Estimates, from a fitted model

Each compound, then its ML-estimated Debye temperature Θ_D [K]
Cr4GeTe7, 209
intermetallic Mn6TmRu6, 362
europium palladium nickel phosphide EuPd1.7Ni0.3P2, 249
iridium rhodium chromium selenide Ir0.58Rh0.3528Cr0.0072Se2, 234
monoclinic tantalum nickel silicide TaNi2Si2 (Cc), 394
magnesium bismuth telluride Mg3Bi1.98Te0.02, 172
iridium arsenide Ir3As2, 255
Ce4Ni2Al0.0394In0.9466Ge4, 260
orthorhombic As11Ni2S8 (Pnnm), 250
intermetallic Ce7Nb7Co6Pd3, 196
intermetallic Mn3NiIr6, 365
H4AuNF4, 196
InAu2, 157
CoF4Cs2, 218
TbP2Ru2, 375
MgRhP, 356